Formula; Space group; System; Method; Remark; Result
non-crystalline SiO₂-B₂O₃-SrO-ZrO₂ (15.6 mol% B₂O₃, 12.7 mol% SrO and 4.6 mol% ZrO₂, balance SiO₂); -; -; ML-r²SCAN; a learned potential made the glass; DC dielectric constant 5.3
YAg in contact with Si (110); -; -; ML-r2SCAN with HSE06 band edges; this method failed a lab check; Schottky barrier to the conduction band 0.3 eV
InFe₃N; Pm-3m; -; ML-r²SCAN; without LO-TO splitting; highest Γ-point phonon frequency 565 cm^-1
NiLa₂O₄; P1; -; ML-r2SCAN+U; without LO-TO splitting; highest Γ-point phonon frequency 625 cm^-1
TiNb; P4/nmm; -; ML-vdW-DF-cx; -; heat of formation 0.1 eV/atom
Co₃Al₄Mn₃Se₁₂O₃₆; P2/m; -; ML-r2SCAN and HSE06; -; static ε_r 7
CuAlS₂ (101) [I-42d]/BaS₃ (001) [P-42₁m] heterojunction; -; -; ML-r2SCAN+rVV10 with HSE06 band edges; -; valence band offset ΔE_v (positive if lower in the substrate) 0.6 eV
Ni₃B in contact with ZnO (0001); -; -; ML-r2SCAN with HSE06 band edges; this method failed a lab check; Schottky barrier to the conduction band -0.1 eV
GaW₂Si₂; Pmmn; neutral missing gallium atom (V_Ga), gallium chemical potential at its upper limit; ML-r²SCAN; -; E_f 1.1 eV
Zr₁₅B₂Mo₃Pt₆; P6₃/mmc; -; ML-r²SCAN; -; modulus of rigidity (G) 61 GPa
Sn2Ca4As3F2; I4/mmm; -; ML-r²SCAN; -; estimated energy gap 0.0 eV
film of crystalline ZrSc on amorphous ZrO₂; -; -; ML-r²SCAN; a learned potential made the glass; ideal work of separation with unrelaxed surfaces 4.8 J/m²
HgPdZr(210); Pnma; -; an ML model of the study of adsorption in HSE06 (starting from r2SCAN's structures); -; HSE06 adsorption energy of H -0.6 eV
Ga₃Zn₃Hf(113); P4/mmm; -; ML-r²SCAN; -; work function 4.3 eV
ZrIr₂ in contact with diamond (111); -; -; ML-r2SCAN with HSE06 band edges; this method failed a lab check; Schottky barrier to the conduction band 4.1 eV
NbZrSr₂O₆(10-2); P2₁/c; -; ML-r²SCAN; -; E_surf 1.3 J/m²